Machine-learning estimates, not calculations

Compound  Space group  Case  Theory  Result
β-trisilicon tetranitride  -  Zr-Sn pair (Zr_Si–Sn_Si)  ML-predicted HSE06  Eb for neutral defects (positive means attraction) -0.09 eV
4H-SiC  P63mc  Li on Si's site next to S on Si's site  ML-estimated HSE06  Eb for Li_Si (q = -1) + S_Si (q = +2) -> (Li_Si–S_Si) (q = +1) (positive means attraction) 1.65 eV
monoclinic zirconium(IV) oxide  -  defect pair of a vanadium interstitial defect and Ge at the Zr position  ML-estimated HSE06  Eb for neutral defects (positive means attraction) 1.66 eV
hafnium(IV) oxide  Pca2_1  Hf-Lu pair (Hf_i–Lu_Hf)  ML-estimated HSE06  Eb for Lu_Hf (q = -1) + Hf_i (q = +3) -> (Lu_Hf–Hf_i) (q = +2) (positive means attraction) 0.83 eV
α-quartz SiO2  P3221  Sn on Si's site next to interstitial Cr  estimated HSE06  Eb for Sn_Si (q = 0) + Cr_i (q = +1) -> (Sn_Si–Cr_i) (q = +1) (positive means attraction) 0.51 eV
sapphire (aluminum(III) oxide)  -  Li-vacancy pair (Li_i–Va_Al)  estimated HSE06  Eb for Va_Al (q = 0) + Li_i (q = +1) -> (Va_Al–Li_i) (q = +1) (positive means attraction) 1.7 eV
rutile titanium(IV) oxide  P4_2/mnm  Se-F pair (Se_O–F_O)  ML-estimated HSE06  Eb for F_O (q = +1) + Se_O (q = 0) -> (F_O–Se_O) (q = +1) (positive means attraction) 0.09 eV
diamond cubic elemental silicon  -  Cu-Sb pair (Cu_i–Sb_Si)  ML-HSE06  Eb for EF at the VBM (positive means attraction) -0.4 eV
α-gallium mononitride  -  Si-Nb pair (Si_Ga–Nb_Ga)  ML-predicted HSE06  Eb for Nb_Ga (q = 0) + Si_Ga (q = +1) -> (Nb_Ga–Si_Ga) (q = +1) (positive means attraction) 0.13 eV
rutile germanium(IV) oxide  P4_2/mnm  N-Mg pair (N_O–Mg_Ge)  ML-estimated HSE06  Eb for Mg_Ge (q = 0) + N_O (q = +2) -> (Mg_Ge–N_O) (q = +2) (positive means attraction) 3.28 eV
2H-tungsten(IV) selenide  P6_3/mmc  Si-S pair (Si_W–S_Se)  estimated HSE06  Eb for S_Se (q = 0) + Si_W (q = -2) -> (S_Se–Si_W) (q = -2) (positive means attraction) 0.03 eV
zinc-blende gallium monoarsenide  F-43m  Sr-O pair (Sr_Ga–O_As)  surrogate HSE06  Eb for EF at the VBM (positive means attraction) 1.6 eV
magnesium monoxide  Fm-3m  Co-N pair (Co_i–N_O)  ML-predicted HSE06  Eb for N_O (q = 0) + Co_i (q = +2) -> (N_O–Co_i) (q = +2) (positive means attraction) 1.32 eV
cubic Y2O3  Ia-3  vacancy of Y next to interstitial Co  surrogate HSE06  Eb for EF at the CBM (positive means attraction) 0.57 eV
cubic boron nitride  -  Sn-Na pair (Sn_B–Na_B)  surrogate HSE06  Eb for Na_B (q = -1) + Sn_B (q = +1) -> (Na_B–Sn_B) (q = 0) (positive means attraction) 1.34 eV
β-gallium sesquioxide  C2/m  Li-Zr pair (Li_i–Zr_Ga)  estimated HSE06  Eb for Zr_Ga (q = +1) + Li_i (q = +1) -> (Zr_Ga–Li_i) (q = +2) (positive means attraction) -0.39 eV
zinc-blende SiGe  F-43m  B on Ge's site next to Cd on Si's site, an ordered alloy  ML-HSE06  Eb for EF at the CBM (positive means attraction) -0.52 eV
diamond (carbon)  -  defect pair of a vanadium interstitial defect and B on a lattice site  surrogate HSE06  Eb for B_C (q = -1) + vanadium_i (q = +2) -> (B_C–vanadium_i) (q = +1) (positive means attraction) 2.77 eV
alpha-SnO  P4/nmm  La on Sn's site next to Mg on Sn's site  ML-predicted HSE06  Eb for La_Sn (q = +1) + Mg_Sn (q = 0) -> (La_Sn–Mg_Sn) (q = +1) (positive means attraction) 0.23 eV
2H-aluminium nitride  -  Na-Mn pair (Na_i–Mn_Al)  ML-HSE06  Eb for EF at midgap (positive means attraction) 0.87 eV
bixbyite diindium trioxide  -  Ni-Ca pair (Ni_i–Ca_In)  ML-predicted HSE06  Eb for Ca_In (q = -1) + Ni_i (q = +1) -> (Ca_In–Ni_i) (q = 0) (positive means attraction) 0.75 eV
Cu2O  Pn-3m  Hf on Cu's site next to interstitial Li  ML-HSE06  Eb for EF at the CBM (positive means attraction) 0.56 eV
tetragonal strontium titanium trioxide  I4/mcm  Fe-Cd pair (Fe_Ti–Cd_Ti)  surrogate HSE06  Eb for Cd_Ti (q = -2) + Fe_Ti (q = -2) -> (Cd_Ti–Fe_Ti) (q = -4) (positive means attraction) -0.29 eV
hafnium zirconate  Pc  Cu-F pair (Cu_i–F_O), ordered alloy  ML-HSE06  Eb for Fermi level at the host's own trapped hole's level (positive means attraction) -0.5 eV